1. Sn$_3$Sr$_6$Ba$_3$SbP in P6$_3$/mmc, hexagonal: ML-r²SCAN with spin–orbit coupling VB spin splitting 0.00 meV
2. Mg$_5$Rb$_2$As$_4$ in Cmcm, orthorhombic: ML-r²SCAN with spin–orbit coupling VB spin splitting 0.00 meV
3. K$_3$SbAs$_2$F$_{18}$ in P1, triclinic: ML-r²SCAN with spin–orbit coupling VB spin splitting 0.06 meV
4. Na3InS3 in C2/m: ML-r²SCAN with spin–orbit coupling VB spin splitting 0.00 meV
5. CaLa2Te2F4 in I4/mmm: ML-r²SCAN with spin–orbit coupling VB spin splitting 0.00 meV
6. NpTiK$_2$O$_6$ in Fm$\bar{3}$m, cubic: ML-r²SCAN with spin–orbit coupling VB spin splitting 0.00 meV
7. NiBa$_2$Se$_3$ in Fddd, orthorhombic: ML-r²SCAN with spin–orbit coupling VB spin splitting 0.00 meV
8. BaCa5As4 in C2/m: ML-r²SCAN with spin–orbit coupling VB spin splitting 0.00 meV
9. SrLu2Te4 in P1: ML-r²SCAN with spin–orbit coupling VB spin splitting 0.75 meV
10. SrPb2O2F2 in C2/m: ML-r²SCAN with spin–orbit coupling VB spin splitting 0.00 meV
11. SnAg$_8$Te$_6$ in Pmn2$_1$, orthorhombic: ML-r²SCAN with spin–orbit coupling VB spin splitting 12.99 meV
12. CdTlCsBr$_6$ in P312, trigonal: ML-r²SCAN with spin–orbit coupling VB spin splitting 20.70 meV
13. LuCsSe$_2$ in P6$_3$/mmc, hexagonal: ML-r²SCAN with spin–orbit coupling VB spin splitting 0.00 meV
14. Cd$_4$Zn$_3$Rb$_3$I$_2$Cl$_{15}$ in C2/c, monoclinic: ML-r²SCAN with spin–orbit coupling VB spin splitting 0.00 meV
15. Li2MgSiO4 in Pmn21: ML-r²SCAN with spin–orbit coupling VB spin splitting 0.01 meV
16. CsTc(O2)2NCl in P212121: ML-r²SCAN with spin–orbit coupling VB spin splitting 1.56 meV
17. NbCs$_2$OCl$_5$ in I4mm, tetragonal: ML-r²SCAN with spin–orbit coupling VB spin splitting 0.00 meV
18. CdTlAgF$_6$ in P$\bar{6}$, hexagonal: ML-r²SCAN with spin–orbit coupling VB spin splitting 9.91 meV
19. Zn$_2$LiCl$_5$ in Cmcm, orthorhombic: ML-r²SCAN with spin–orbit coupling VB spin splitting 0.00 meV
20. ZnSiAsP in R3m, rhombohedral: ML-r²SCAN with spin–orbit coupling VB spin splitting 0.07 meV
21. BiH3F6 in Pm: ML-r²SCAN with spin–orbit coupling VB spin splitting 1.86 meV
22. KIF$_2$ in R$\bar{3}$m, rhombohedral: ML-r²SCAN with spin–orbit coupling VB spin splitting 0.00 meV
23. TlI$_2$ in I4/mmm, tetragonal: ML-r²SCAN with spin–orbit coupling VB spin splitting 0.00 meV
24. PtNaIO$_6$ in P$\bar{3}$1c, trigonal: ML-r²SCAN with spin–orbit coupling VB spin splitting 0.01 meV
25. TaO$_3$H in Fdd2, orthorhombic: ML-r²SCAN with spin–orbit coupling VB spin splitting 0.03 meV
26. C7H5AgN4 in P2_1/c: ML-r²SCAN with spin–orbit coupling VB spin splitting 0.00 meV
27. SnZn$_3$K$_2$P$_4$ in Cm, monoclinic: ML-r²SCAN with spin–orbit coupling VB spin splitting 0.06 meV
28. Si22H14N8O14 in P-1: ML-r²SCAN with spin–orbit coupling VB spin splitting 0.00 meV
29. Li8As2Se in R-3m: ML-r²SCAN with spin–orbit coupling VB spin splitting 0.00 meV
30. TiZnK$_2$S$_4$ in Fddd, orthorhombic: ML-r²SCAN with spin–orbit coupling VB spin splitting 0.00 meV
31. MgTlLiBr$_6$ in P312, trigonal: ML-r²SCAN with spin–orbit coupling VB spin splitting 7.41 meV
32. AgLa$_4$MgO$_8$ in Cmmm, orthorhombic: ML-r²SCAN with spin–orbit coupling VB spin splitting 0.00 meV